# Values estimated by a neural network for real and hypothetical materials

Compound  Space group  Functional  Remark  Result
Fm-3m Ca(100)/I4/mmm BaO2(001) stack  -  ML-r2SCAN+rVV10 with HSE06 band edges  this method failed a lab check  hole barrier 2.92 eV
TlTaO4  #26  ML-r2SCAN+U  -  estimated least direct gap 2.04 eV